Estimated by a model fitted to DFT

According to estimated DFT-HSE06, Y on Hf's site next to interstitial Li in monoclinic HfO2 (P21/c) has a pairing energy (> 0 is attractive) for neutral defects of 5.28 eV.
According to ML-DFT-HSE06, a zinc–boron defect pair (ZnAl–BAl) in alpha-Al2O3 (R-3c, No. 167) has a pairing energy (> 0 is attractive) for B_Al^× + Zn_Al′ → (B_Al–Zn_Al)′ of 0.21 eV.
According to ML-estimated DFT-HSE06, a titanium–tin defect pair (TiSi–SnSi) in beta-Si3N4 has a pairing energy (> 0 is attractive) for EF = Ev + Eg/2 of -0.02 eV.
According to ML-predicted DFT-HSE06, a sodium–bismuth defect pair (Na_i–Bi_Si) in Si has a pairing energy (> 0 is attractive) for p-type limit, EF = Ev of -0.34 eV.